* Ba4 Se12 Sn1 Ta4 in P-42_1c: ML-DD-r2SCANH with spin-orbit coupling predicted energy band gap 1.10 eV
* Er11In6Ge4 in I4/mmm, (114) surface: ML-r2SCAN surface energy per unit area 1.23 J m⁻²